Values estimated by a neural network for known or invented materials (not first-principles results)

[ML-RPBE] Ti6V3S2O8 [P-6m2], (10-12) surface plane: *CO adsorption energy ΔE from RPBE = -1.73 eV
[ML-DFT (r2SCAN)] MgRe3Ge9 [C2/m], (0 0 1) surface plane: E_ads(H) from r2SCAN = -0.37 eV
[an ML model of the study of adsorption in HSE06 (starting from r²SCAN's structures)] CaAg [I4/mmm], (1 0 1) surface plane: E_ads(H) from HSE06 = -0.49 eV
[ML-RPBE] La2Ag5Ga5 [Pmmm], (0 0 1) surface plane: DFT (RPBE) adsorption energy for H* = -0.24 eV
[ML-RPBE] Cs2PtPd29S4 [P1], (0 0 1) surface plane: DFT (RPBE) adsorption energy for H* = -0.02 eV
[ML-DFT (r2SCAN)] V3Mn4Ga [Pmmm], (0 0 1) surface plane: E_ads(S) from r2SCAN = -3.00 eV
[ML-DFT (r2SCAN)] Pd3V [I4/mmm], (1 1 2) surface plane: E_ads(N) from r2SCAN = -0.75 eV
[ML-RPBE] ordered SrGeAs0.5Sb1.5 [Pc], (0 1 0) surface plane: *OH adsorption energy ΔE from RPBE = -0.77 eV
[an ML model of the study of adsorption in HSE06 (starting from r²SCAN's structures)] K2BiCrO6 [P21/c], (1 0 -1) surface plane: E_ads(H) from HSE06 = -2.32 eV
[an ML model of the study of adsorption in HSE06+D4 (starting from r²SCAN's structures)] full-Heusler Ni2TiSn, (1 1 1) surface plane: ΔE_ads of H (HSE06-D4) = -0.88 eV
[ML-RPBE] Ta2Pd [I4/mmm], (0 0 1) surface plane: DFT (RPBE) adsorption energy for O* = -1.30 eV
[ML-RPBE] PVHf2 [P21/c], (1 0 0) surface plane: DFT (RPBE) adsorption energy for O* = -2.83 eV